monoclinic CsTmCaF₆ (P2₁/m, #11)
functional: ML-r2SCAN shifted to the HSE06 gap
birefringence at 589 nm: 0.0110

monoclinic MgGa₂SeO₆ (C2/c, #15)
functional: ML-r2SCAN shifted to the HSE06 gap
predicted onset above band gap: 0.082 eV

monoclinic Ca₈Y₇Sb₈AlSe₃₂ (Cm, #8)
functional: ML-r2SCAN
volume: 28.2 Å³ per atom

triclinic C₁₄H₁₃BrN₂O₂Se (P-1, #2)
functional: ML-r2SCAN+rVV10 shifted to the HSE06 gap
direct absorption at 589 nm: 0.0 per μm

monoclinic Pd₃Au₂Sn₂ (C2/m, #12)
functional: ML-r2SCAN
longitudinal sound speed: 3.52 km/s

monoclinic B₁₀H₁₈CoN₂S₈ (P2₁/c, #14)
functional: ML-r2SCAN+rVV10
Poisson ratio: 0.279

monoclinic Ca₃UN₄ (P2/c, #13)
functional: ML-r2SCAN
distance to the next conduction band: 0.05 eV

Ca3Fe2B10Pd6C3 (Amm2)
functional: ML-r2SCAN
daylight through a 10 nm film: 27.5 %

holmium aluminum garnet (Ho₃Al₅O₁₂)
functional: ML-r2SCAN shifted to the HSE06 gap
Abbe number: 65

orthorhombic Ba₂ZrO₄ (Pbam, #55)
functional: ML-r2SCAN
distance to the next conduction band: 0.30 eV

Y2Ag2Si3 (Cmcm)
functional: ML-r2SCAN
interband ε2 (1.25 eV): 21.1

NaGaCl4 (Pnma)
functional: ML-r2SCAN+rVV10 shifted to the HSE06 gap
predicted onset above band gap: 0.086 eV

tetragonal GdSeCl (P4/nmm, #129), T = 300 K
functional: ML-r2SCAN
lattice thermal conductivity (c): 2.28 W/(m K)

orthorhombic Sr₄Cu₃NiF₁₆ (Cmc2₁, #36)
functional: ML-r2SCAN and HSE06
electronic polarisability: 23.1 Å³ per formula unit

tetragonal BaPd₅ZnP₂ (P4/mmm, #123)
functional: ML-r2SCAN
absorption of a small sphere in water (700 to 1350 nm): 5.16 μm²/μm³

hexagonal Sc₄C₂SbSe (P-6m2, #187)
functional: ML-r2SCAN
hydrostatic bulk modulus: 111 GPa

trigonal Nb₄Mo₆S₁₁O₁₄ (P-3m1, #164)
functional: ML-r2SCAN+rVV10
size of the spin polarisation at Fermi level: 7.6 %

monoclinic HfWO₅ (C2/c, #15)
functional: ML-DD-r2SCANH with spin-orbit coupling
excess of the least direct gap over the band gap by DD-r2SCANH: 0.054 eV

monoclinic Mg₅Al₄Zn₃Ga₆ (Cm, #8)
functional: ML-r2SCAN
remark: probably metallic, and in good metals electrons carry most of the heat
minimum lattice thermal conductivity: 0.797 W/(m K)

orthorhombic CsLuCaTe₃ (Pnma, #62), T = 300 K
functional: ML-r2SCAN+rVV10
median lifetime (heat carriers): 10.7 ps

HgZrCl6 (R-3)
functional: ML-r2SCAN
r2SCAN gap without the coupling: 2.76 eV

MoSi2P4 (R3m), at 300 K
functional: ML-r2SCAN+rVV10
heat capacity weighted anharmonic linewidth percent of frequency: 0.21

La2P2Te (C2/c), neutral Te vacancy, Te-rich
functional: ML-r2SCAN
unrelaxed formation energy: 3.82 eV

rhombohedral AlTh₃N₅ (R-3, #148)
functional: ML-r2SCAN
predicted least direct gap: 2.07 eV